| compound | space group | method | r²SCAN energy gap with spin-orbit interaction [eV] |
|---|---|---|---|
| AgNpO2(SeO3) | P21/c | ML-r²SCAN + spin-orbit coupling | 1.53 |
| Si44H24N4 | P-1 | ML-r²SCAN + spin-orbit coupling | 1.08 |
| C3H5NO2SZn | P212121 | ML-r²SCAN + spin-orbit coupling | 4.49 |
| tellurium disulfide | P-6m2 | ML-r²SCAN + spin-orbit coupling | 0.60 |
| PtNiK4Sb2 | C2/m | ML-r²SCAN + spin-orbit coupling | 0.48 |
| Bi3Ca6P | P21/c | ML-r²SCAN + spin-orbit coupling | 0.72 |
| BiK3F2O6 | C2/m | ML-r²SCAN + spin-orbit coupling | 1.76 |
| C2H6O6Pb | P212121 | ML-r²SCAN + spin-orbit coupling | 4.41 |